Rough figures, taken from calculations and perturbed at random.

Method: approximate DFT-HSE06; property: association energy for neutral defects (energy cost of separating the pair); structure: a substitutional vanadium impurity at the Si site complexed with a substitutional B impurity at the Si site in 4H-SiC (P6<sub>3</sub>mc); value: 1.4 eV.
[approximate DFT-r2SCAN] The ΔE<sub>seg</sub> (bulk Ge → interface) for the GaAs/Ge(110) heterojunction with Br incorporated interstitially at the interface (1.46·10¹⁴ at./cm²) (remark: another sort of site lies lower) is about -0.34 eV.
Applied to orthorhombic LaGaO<sub>3</sub> (110) with a hexagonal WS<sub>2</sub> (0001) overlayer, approximate r2SCAN+rVV10 gives the work of separation W<sub>sep</sub> as 0.06 J/m^2.
According to approximate DFT-r2SCAN, the solute–vacancy binding energy E<sub>b</sub> (E<sub>b</sub> > 0 for attraction) for vacancy-assisted diffusion of substitutional In on Rh sites in fcc Rh equals about 0.2 eV.
We consider Mg on Si's site next to P on Si's site in 4H-SiC (P63mc), for which the approximate DFT-HSE06 association energy for neutral defects (energy cost of separating the pair) is about 2.89 eV.
For the band offset VBM(In<sub>0.875</sub>Al<sub>0.125</sub>As<sub>0.8125</sub>Sb<sub>0.1875</sub>) − VBM(In<sub>0.8125</sub>Ga<sub>0.1875</sub>As) for the interface of In<sub>0.875</sub>Al<sub>0.125</sub>As<sub>0.8125</sub>Sb<sub>0.1875</sub> with In<sub>0.8125</sub>Ga<sub>0.1875</sub>As, (001) orientation, at the in-plane lattice constant of GaSb, the approximate HSE06 + spin-orbit coupling value is -0.07 eV.
The entry for Sb in W at 400 K records the approximate DFT-r2SCAN GB segregation energy at the energetically preferred site as -2.00 eV.
Applied to Ga substituting for Si in plane 3 (site 2, 4 Si neighbors) at the a-Ti<sub>0.50</sub>Si<sub>0.50</sub>/Si interface, sample 1, approximate r2SCAN (VASP, unrelaxed, k points: 2) gives the n-SBH change as 0.3 eV.
Next is KTa0.5Sb0.5O3/KNbO3 on SrTiO3(001) (remark: this method failed a lab check: barrier for electrons), where approximate dielectric-dependent hybrid + spin-orbit coupling puts the band offset CBM(KNbO<sub>3</sub>) − CBM(KTa<sub>0.5</sub>Sb<sub>0.5</sub>O<sub>3</sub>) at -2.0 eV.
For the O-substituted (10-11) grain boundary of Ru (large-volume site), the segregation energy per point defect expected from approximate r2SCAN (Ansatz, relaxing) is about -0.21 eV.
Note that the approximate DFT-HSE06 association energy for E<sub>F</sub> at midgap (energy cost of separating the pair) for C on As's site next to a vacancy of As in zinc-blende AlAs (F-43m) is 0.4 eV.
